Machine-learning estimates, not calculations

2H-MoS2 in P63/mmc, O on S's site next to interstitial Cu
functional: ML-estimated HSE06
binding energy of the complex for Fermi energy at the conduction band edge (positive if bound): 0.25 eV

IGZO in P2/m, #10, Sn–Co complex (Sn_Ga–Coᵢ), an ordered alloy
functional: surrogate HSE06
binding energy of the complex for neutral defects (positive if bound): -0.42 eV

zinc-blende SiGe, As–vacancy complex (As_Ge–V_Si), an ordered alloy
functional: estimated HSE06
binding energy of the complex for As_Ge⁺ + V_Si³⁻ + e⁻ -> (As_Ge-V_Si)³⁻ (positive if bound): 1.64 eV

wurtzite aluminum nitride, Ba–N complex (Ba_Al–Nᵢ)
functional: estimated HSE06
binding energy of the complex for Fermi energy at the conduction band edge (positive if bound): -0.7 eV

c-indium oxide, In-site Re complexed with an interstitial vanadium atom
functional: ML-predicted HSE06
binding energy of the complex for Fermi energy at the conduction band edge (positive if bound): 0.76 eV

diamond cubic silicon, Cu–Mn complex (Cuᵢ–Mnᵢ)
functional: ML-estimated HSE06
binding energy of the complex for Fermi energy at the conduction band edge (positive if bound): 0.87 eV

diamond-cubic Ge in Fd-3m, P on Ge's site next to interstitial Mn
functional: ML-HSE06
binding energy of the complex for P_Ge⁺ + Mnᵢ⁰ + e⁻ -> (P_Ge-Mnᵢ)⁰ (positive if bound): 0.3 eV

zincite (zinc oxide), P–Zn complex (P_Zn–Znᵢ)
functional: ML-predicted HSE06
binding energy of the complex for neutral defects (positive if bound): -0.42 eV

theta-alumina, K–vacancy complex (K_Al–V_O)
functional: estimated HSE06
binding energy of the complex for K_Al²⁻ + V_O⁰ -> (K_Al-V_O)²⁻ (positive if bound): 1.19 eV

α-gallium nitride, Ge–I complex (Ge_Ga–I_N)
functional: ML-predicted HSE06
binding energy of the complex for Ge_Ga⁺ + I_N⁰ -> (Ge_Ga-I_N)⁺ (positive if bound): 0.36 eV

β-silicon nitride, Sr–vacancy complex (Sr_Si–V_N)
functional: surrogate HSE06
binding energy of the complex for Sr_Si⁰ + V_N⁺ -> (Sr_Si-V_N)⁺ (positive if bound): 4 eV

3C-silicon carbide in F4̄3m, #216, B–Cl complex (B_Si–Cl_C)
functional: surrogate HSE06
binding energy of the complex for B_Si⁻ + Cl_C²⁺ -> (B_Si-Cl_C)⁺ (positive if bound): 2.58 eV

cubic diamond (carbon), As–Cl complex (As_C–Clᵢ)
functional: estimated HSE06
binding energy of the complex for neutral defects (positive if bound): 2.28 eV

rhombohedral LaAlO3 in R-3c, Sc on La's site next to interstitial C
functional: ML-estimated HSE06
binding energy of the complex for Sc_La⁰ + Cᵢ⁰ -> (Sc_La-Cᵢ)⁰ (positive if bound): 0.82 eV

ferroelectric orthorhombic hafnium oxide, Lu–Re complex (Lu_Hf–Re_Hf)
functional: ML-HSE06
binding energy of the complex for Lu_Hf⁻ + Re_Hf³⁻ -> (Lu_Hf-Re_Hf)⁴⁻ (positive if bound): -0.28 eV

m-zirconia, Li–vacancy complex (Li_Zr–V_Zr)
functional: estimated HSE06
binding energy of the complex for Li_Zr³⁻ + V_Zr⁴⁻ -> (Li_Zr-V_Zr)⁷⁻ (positive if bound): -1.4 eV

sinoite (disilicon dinitride oxide), Cl–vacancy complex (Cl_N–V_Si)
functional: ML-estimated HSE06
binding energy of the complex for neutral defects (positive if bound): 7.62 eV

α-quartz SiO2 in P3221, Ga on Si's site next to Re on Si's site
functional: ML-predicted HSE06
binding energy of the complex for Fermi energy at the valence band edge (positive if bound): 0.85 eV

ZB gallium arsenide, Cl–Cr complex (Clᵢ–Crᵢ)
functional: ML-predicted HSE06
binding energy of the complex for Clᵢ⁻ + Crᵢ⁺ -> (Clᵢ-Crᵢ)⁰ (positive if bound): 0.88 eV

HZO in Pc, #7, In–Zr complex (In_Zr–Zrᵢ), an ordered alloy
functional: ML-predicted HSE06
binding energy of the complex for In_Zr⁻ + Zrᵢ²⁺ -> (In_Zr-Zrᵢ)⁺ (positive if bound): 0.72 eV

h-boron nitride, As–Mn complex (As_B–Mnᵢ)
functional: surrogate HSE06
binding energy of the complex for Fermi energy at the conduction band edge (positive if bound): 2.65 eV

hafnon (hafnium silicate), La–N complex (La_Hf–N_O)
functional: ML-estimated HSE06
binding energy of the complex for neutral defects (positive if bound): 1.66 eV

ZB indium phosphide, S–Sc complex (S_P–Sc_In)
functional: ML-HSE06
binding energy of the complex for Fermi energy at the conduction band edge (positive if bound): 0.1 eV

rutile titanium dioxide in P4₂/mnm, #136, C–Na complex (C_O–Na_Ti)
functional: estimated HSE06
binding energy of the complex for C_O⁻ + Na_Ti³⁻ -> (C_O-Na_Ti)⁴⁻ (positive if bound): -0.39 eV

MgO in Fm-3m, interstitial H next to interstitial Mn
functional: ML-estimated HSE06
binding energy of the complex for Hᵢ⁺ + Mnᵢ²⁺ -> (Hᵢ-Mnᵢ)³⁺ (positive if bound): -0.58 eV

bromellite (beryllium oxide), Cu–Li complex (Cu_Be–Liᵢ)
functional: ML-predicted HSE06
binding energy of the complex for Cu_Be⁻ + Liᵢ⁺ -> (Cu_Be-Liᵢ)⁰ (positive if bound): 1.23 eV